ML-DFT-r2SCAN gives the Ir(Tl) alloy at 750 K a GB segregation free energy of -1.12 eV.
ML-DFT-r2SCAN gives the Ag(Fe) alloy at 400 K a GB segregation free energy of -0.09 eV.
ML-DFT-r2SCAN gives Tc in Al at 500 K a GB segregation free energy of -0.28 eV.
ML-DFT-r2SCAN gives Bi in W at 400 K a GB segregation free energy of -2.30 eV.
ML-DFT-r2SCAN gives the Ta(O) alloy at 550 K a GB segregation free energy of -1.39 eV.
ML-DFT-r2SCAN gives the Rh(Se) alloy at 500 K a GB segregation free energy of -1.14 eV.
ML-DFT-r2SCAN gives the Ni(Ca) alloy at 600 K a GB segregation free energy of -1.62 eV.
ML-DFT-r2SCAN gives the Cu(F) alloy at 500 K a GB segregation free energy of -0.97 eV.
ML-DFT-r2SCAN predicts that the Ni(Bi) alloy at 700 K has a GB segregation free energy of -1.15 eV.
ML-DFT-r2SCAN gives W in Pt at 500 K a GB segregation free energy of -0.04 eV.
ML-DFT-r2SCAN gives Co in hcp Co at 800 K a GB segregation free energy of -0.10 eV.
ML-DFT-r2SCAN predicts that the Mo(Bi) alloy at 500 K has a GB segregation free energy of -1.65 eV.
ML-DFT-r2SCAN predicts that the Cu(Au) alloy at 800 K has a GB segregation free energy of -0.32 eV.
ML-DFT-r2SCAN predicts that Li in Ta at 800 K has a GB segregation free energy of -0.89 eV.
ML-DFT-r2SCAN gives the Ru(Pd) alloy at 400 K a GB segregation free energy of -0.39 eV.
ML-DFT-r2SCAN gives Ba in Co at 800 K a GB segregation free energy of -2.19 eV.